Y₆BiAs₅ [C2/m, monoclinic], neutral vacant arsenic site, in the arsenic-rich limit by ML-r²SCAN+rVV10 -> defect formation energy 3.98 eV
Hf4TaN4 [I4/m], neutral N vacancy, N-rich by ML-r2SCAN -> defect formation energy 3.77 eV
NaSi₆Ta₄ [P6̄m2, hexagonal], neutral vacant tantalum site, in the tantalum-rich limit by ML-r2SCAN -> defect formation energy 2.93 eV
Pr₄Re₆NiB₁₃ [Cc, monoclinic], neutral vacant nickel site, in the nickel-rich limit by ML-r2SCAN -> defect formation energy 1.69 eV
Ni3Ir7 [C2/m], neutral Ir vacancy, Ir-rich by ML-r2SCAN -> defect formation energy 1.54 eV
Sr3ScTlO6 [R-3c], neutral Sr vacancy, Sr-rich by ML-r2SCAN -> defect formation energy 8.81 eV
La₄Mn₃InO₁₂ [P1̄, triclinic], neutral vacant manganese site, in the manganese-rich limit by ML-r2SCAN -> defect formation energy 3.75 eV
Ba8In2Ge [C2/m], neutral Ge vacancy, Ge-rich by ML-r2SCAN -> defect formation energy 1.99 eV
Li₄FePtO₆ [C2, monoclinic], neutral vacant oxygen site, in the oxygen-rich limit by ML-r2SCAN -> defect formation energy 1.77 eV
BPO₃ [R3, rhombohedral], neutral vacant oxygen site, in the oxygen-rich limit by ML-r2SCAN -> defect formation energy 4.94 eV
Mg3TiO4 [Pm-3m], neutral O vacancy, O-rich by ML-r2SCAN -> defect formation energy 6.47 eV
Na2SnIr2S6 [C2/m], neutral S vacancy, S-rich by ML-r2SCAN -> defect formation energy 2.47 eV
Mg₂HgZnS₄ [I4̄, tetragonal], neutral vacant mercury site, in the mercury-rich limit by ML-r²SCAN+rVV10 -> defect formation energy 3.43 eV
NiTeS [Pmn2₁, orthorhombic], neutral vacant sulfur site, in the sulfur-rich limit by ML-r²SCAN+rVV10 -> defect formation energy 1.46 eV
Hg₃Y₅S₁₂ [Ia3̄d, cubic], neutral vacant sulfur site, in the sulfur-rich limit by ML-r²SCAN+rVV10 -> defect formation energy -0.21 eV
YCo₆In₆ [P6/mmm, hexagonal], neutral vacant cobalt site, in the cobalt-rich limit by ML-r2SCAN -> defect formation energy 0.33 eV
Cu2MnGeTe4 [I-42m], neutral Mn vacancy, Mn-rich by ML-r²SCAN+rVV10 -> defect formation energy 1.46 eV
Ac₂La₃Hf₂Ti₃C₄N₆ [I4̄m2, tetragonal], neutral vacant nitrogen site, in the nitrogen-rich limit by ML-r2SCAN -> defect formation energy 3.62 eV
ZnBi₂O₄ [P4₂/mbc, tetragonal], neutral vacant zinc site, in the zinc-rich limit by ML-r2SCAN -> defect formation energy 5.77 eV
Tl₂Ag₂SnTe₄ [P2₁/c, monoclinic], neutral vacant silver site, in the silver-rich limit by ML-r²SCAN+rVV10 -> defect formation energy 0.50 eV
lithium metaniobate [R3c, rhombohedral], neutral vacant lithium site, in the lithium-rich limit by ML-r2SCAN -> defect formation energy 5.64 eV
ordered Hg₁.₅Zn₃.₅Cl₈ [P1̄, triclinic], neutral vacant mercury site, in the mercury-rich limit by ML-r²SCAN+rVV10 -> defect formation energy 0.66 eV
C13H18N2O [P21], neutral O vacancy, O-rich by ML-r2SCAN -> defect formation energy 3.28 eV
RbLi₂SbS₄ [P3₂21, trigonal], neutral vacant sulfur site, in the sulfur-rich limit by ML-r2SCAN -> defect formation energy 0.97 eV